Within ML-r2SCAN meta-GGA, LaTi2Fe3 intermetallic (P4/mmm) is found to have an imaginary dielectric function ε2 (interband only) at 1 eV of 35.3.
Within ML-r2SCAN meta-GGA, SiTa2N4 (Cmcm) is found to have an imaginary dielectric function ε2 (interband only) at 1 eV of 8.3.
Within ML-r2SCAN meta-GGA, Y2Pd4Bi3La intermetallic (P-4m2) is found to have an imaginary dielectric function ε2 (interband only) at 1 eV of 23.0.
TaCo6Be intermetallic (Fm-3m) was studied in ML-r2SCAN meta-GGA, where its imaginary dielectric function ε2 (interband only) at 1 eV equals 44.9.